ML-r2SCAN+rVV10 gives I4/mmm ZrH2(101) on P-3m1 SnS2(0001) (remark: this method failed a lab check) a W_sep of 1.58 J/m2. an ML model of a dielectric-dependent hybrid + SOC gives the junction between β-Al1.25In0.25Ga0.5O3 and β-AlIn0.25Ga0.75O3 on β-In0.25Ga1.75O3(010) (remark: this method failed a lab check) a valence-band edge of the first layer above that of the second layer of -0.06 eV. ML-r2SCAN predicts that the (100) surface plane of Sc6Ge2Pt3 [Pm-3, cubic] has a work function of 3.59 eV. ML-r2SCAN+rVV10 with HSE06 band edges gives the point defect Te_i in CdBiCsTe3 [Cmcm, orthorhombic] (under the most favorable growth conditions for the defect) (remark: further charges may be stable) a midgap formation energy of 1.25 eV. ML-HSE06 predicts that AlZnKSi3As2Se [P3m1, trigonal] has an estimated band gap of 1.11 eV. ML-r2SCAN gives Gd2O2S (GOS) [P-3m1, trigonal] (at 300 kelvin) a monoisotopic lattice thermal conductivity of 14.8 W/(m K). ML-HSE06 gives VAgLi2Se2S2 [Cmm2, orthorhombic] an estimated band gap of 2.03 eV. an ML model of the study of adsorption in HSE06+D4 (starting from r2SCAN's structures) predicts that the (001) surface plane of Zr2ThSb [Pmmm, orthorhombic] has a H adsorption energy (HSE06+D4) of -0.98 eV.